Estimated by a model fitted to DFT

We ran ML-predicted hybrid DFT (HSE06) on the Si_Hf-Te_O complex in monoclinic hafnia (P21/c, no. 14) and found that its binding energy (positive if they attract) (Si_Hf(-2) + Te_O(0) → Si_Hf–Te_O(-2)) is 1.64 eV.